Surrogate-model predictions

{"formula": "WC(11-20) (P-6m2) grown on BiOF(001) (P4/nmm)", "xc": "ML-r2SCAN+rVV10", "remark": "this method failed a lab check: work of separation", "work of separation W_sep [J/m2]": 1.04}
{"formula": "CsCuO(110) (Cmcm) grown on CdO(100) (Fm-3m)", "xc": "ML-r2SCAN+rVV10", "work of separation W_sep [J/m2]": 0.37}
{"formula": "Ta5Ge3(110) (I4/mcm) grown on Ga2O3(01-12) (R-3c)", "xc": "ML-r2SCAN+rVV10", "remark": "this method failed a lab check: work of separation", "work of separation W_sep [J/m2]": 2.75}
{"formula": "Cr5B3(001) (I4/mcm) grown on PrPt2(110) (Fd-3m)", "xc": "ML-r2SCAN+rVV10", "work of separation W_sep [J/m2]": 4.18}
{"formula": "Fm-3m HfB12(110) on Pn-3m Cu2O(110)", "xc": "ML-r2SCAN+rVV10", "remark": "this method failed a lab check: work of separation", "work of separation W_sep [J/m2]": 2.66}
{"formula": "Ca(100) (Fm-3m) grown on Ta(110) (Im-3m)", "xc": "ML-r2SCAN+rVV10", "work of separation W_sep [J/m2]": 1.94}
{"formula": "WTe2(001) (Pmn2_1) grown on AgGaSe2(103) (I-42d)", "xc": "ML-r2SCAN+rVV10", "remark": "this method failed a lab check: work of separation", "work of separation W_sep [J/m2]": 0.22}
{"formula": "Rb2PtC2(11-20) (P-3m1) grown on ZnS(110) (F-43m)", "xc": "ML-r2SCAN+rVV10", "work of separation W_sep [J/m2]": 0.68}
{"formula": "P6222 NbSi2(0001) on P63/mmc Ru(10-11)", "xc": "ML-r2SCAN+rVV10", "work of separation W_sep [J/m2]": 5.46}
{"formula": "ScTe(10-10) (P6_3/mmc) grown on Hf2Si(101) (I4/mcm)", "xc": "ML-r2SCAN+rVV10", "work of separation W_sep [J/m2]": 1.26}
{"formula": "GeO2(110) (P4_2/mnm) grown on NbRuSb(110) (F-43m)", "xc": "ML-r2SCAN+rVV10", "work of separation W_sep [J/m2]": 1.93}
{"formula": "Nb3Sn(110) (Pm-3n) grown on Pt2B(0001) (P6_3/mmc)", "xc": "ML-r2SCAN+rVV10", "work of separation W_sep [J/m2]": 4.63}
{"formula": "CuInS2(101) (I-42d) grown on MoS2(0001) (R3m)", "xc": "ML-r2SCAN+rVV10", "work of separation W_sep [J/m2]": 0.26}
{"formula": "Sn(100) (I4_1/amd) grown on V3Si(100) (Pm-3n)", "xc": "ML-r2SCAN+rVV10", "work of separation W_sep [J/m2]": 2.63}
{"formula": "YPt2(100) (Fd-3m) grown on ZrGe2(010) (Cmcm)", "xc": "ML-r2SCAN+rVV10", "work of separation W_sep [J/m2]": 3.34}
{"formula": "MgPd(110) (Pm-3m) grown on Sr3V2O8(01-12) (R-3m)", "xc": "ML-r2SCAN+rVV10", "remark": "this method failed a lab check: work of separation", "work of separation W_sep [J/m2]": 0.89}
{"formula": "Fd-3m LaNi2(100) on C2/m NbTe2(10-1)", "xc": "ML-r2SCAN+rVV10", "work of separation W_sep [J/m2]": 1.65}
{"formula": "CsPbBr3(010) (Pnma) grown on KLuS2(10-14) (R-3m)", "xc": "ML-r2SCAN+rVV10", "work of separation W_sep [J/m2]": 0.62}
{"formula": "Au(111) on B2O3(01−11) (trigonal boria structure)", "xc": "ML-r2SCAN+rVV10", "remark": "this method failed a lab check: a work of adhesion's change between two substrates", "work of separation W_sep [J/m2]": 0.34}
{"formula": "Hf2Si(001) (I4/mcm) grown on ScPtSb(100) (F-43m)", "xc": "ML-r2SCAN+rVV10", "remark": "this method failed a lab check: work of separation", "work of separation W_sep [J/m2]": 2.92}
{"formula": "TlSbTe2(01-12) (R-3m) grown on Ag3PSe4(010) (Pmn2_1)", "xc": "ML-r2SCAN+rVV10", "work of separation W_sep [J/m2]": 0.4}
{"formula": "Pm-3n Mo3Si(110) on I-4 Zr3Te(110)", "xc": "ML-r2SCAN+rVV10", "work of separation W_sep [J/m2]": 4.63}
{"formula": "Pm-3m MgAu(111) on Fm-3m HfO2(111)", "xc": "ML-r2SCAN+rVV10", "remark": "this method failed a lab check: work of separation", "work of separation W_sep [J/m2]": 1.01}
{"formula": "ZnGa2Se4(100) (I-4) grown on NaCl(100) (Fm-3m)", "xc": "ML-r2SCAN+rVV10", "work of separation W_sep [J/m2]": 0.16}
{"formula": "Fm-3m Ir(111) on Pmmn TaNi3(010)", "xc": "ML-r2SCAN+rVV10", "work of separation W_sep [J/m2]": 5.38}
{"formula": "P63/mmc Re(10-10) on Fm-3m PmPo(100)", "xc": "ML-r2SCAN+rVV10", "work of separation W_sep [J/m2]": 2.54}
{"formula": "CuAlSe2(110) (I-42d) grown on Na2O(110) (Fm-3m)", "xc": "ML-r2SCAN+rVV10", "work of separation W_sep [J/m2]": 1.66}
{"formula": "MgTe(11-20) (P6_3mc) grown on RbNdO2(10-14) (R-3m)", "xc": "ML-r2SCAN+rVV10", "work of separation W_sep [J/m2]": 0.71}
{"formula": "Fddd TiSi2(111) on Ibam Ba2ZnAs2(010)", "xc": "ML-r2SCAN+rVV10", "remark": "this method failed a lab check: work of separation", "work of separation W_sep [J/m2]": 0.89}
{"formula": "MgB2(0001) (P6/mmm) grown on Pt3Si(10-1) (C2/m)", "xc": "ML-r2SCAN+rVV10", "work of separation W_sep [J/m2]": 3.19}
{"formula": "Ba2In2O5(100) (Ima2) grown on BaSnO3(110) (Pm-3m)", "xc": "ML-r2SCAN+rVV10", "work of separation W_sep [J/m2]": 2.61}
{"formula": "Pnma FeB(110) on Ama2 Sr2GeSe4(010)", "xc": "ML-r2SCAN+rVV10", "remark": "this method failed a lab check: work of separation", "work of separation W_sep [J/m2]": 1.06}